Values estimated by a neural network for known or invented materials (not first-principles results):

formula, theory, remark, energy of formation [eV atom⁻¹]
amorphous Ga93Pb7 oxide, ML-r²SCAN+rVV10, a learned potential made the glass, -1.99
"a-Zn35C34H31 (at.%, 1.958 g/cm3)", ML-r²SCAN+rVV10, a learned potential made the glass, 0.16